# A fitted model's guesses for known or invented materials (not simulated directly)

Fm-3m NdSe(100) on P4/mmm NbIr(110) was studied in ML-r2SCAN+rVV10, where its work function difference (NdSe minus NbIr) equals -2.02 eV.
Within ML-r2SCAN+rVV10, P21/c Pd7Se2(001) on Fm-3m LaH2(110) is found to have a work function difference (Pd$_{7}$Se$_{2}$ minus LaH$_{2}$) of 3.06 eV.
orthorhombic Cu$_{2}$GeTe$_{3}$(010) deposited on antifluorite Rh$_{2}$P(110) was studied in ML-r2SCAN+rVV10, where its work function difference (Cu$_{2}$GeTe$_{3}$ minus Rh$_{2}$P) equals -0.34 eV.
Within ML-r2SCAN+rVV10, cubic HfN(100) deposited on tetragonal ZrAl$_{3}$(001), fit 2 is found to have a work function difference (HfN minus ZrAl$_{3}$) of -2.06 eV.
tetragonal NbTe$_{4}$(100) deposited on tetragonal Ti$_{5}$Te$_{4}$(110) was studied in ML-r2SCAN+rVV10, where its work function difference (NbTe$_{4}$ minus Ti$_{5}$Te$_{4}$) equals 1.05 eV.
kagome CoSn(10$\bar{1}$0) deposited on cubic CoAl(110) was studied in ML-r2SCAN+rVV10, where its work function difference (CoSn minus CoAl) equals -0.67 eV.
Within ML-r2SCAN+rVV10, CrB-type NiB(010) deposited on cubic LaMg(110) is found to have a work function difference (NiB minus LaMg) of 1.88 eV.
Within ML-r2SCAN+rVV10, R-3m PtCoO2(01-12) on P4/mmm Sr2Nb5O9(001) is found to have a work function difference (PtCoO$_{2}$ minus Sr$_{2}$Nb$_{5}$O$_{9}$) of 2.46 eV.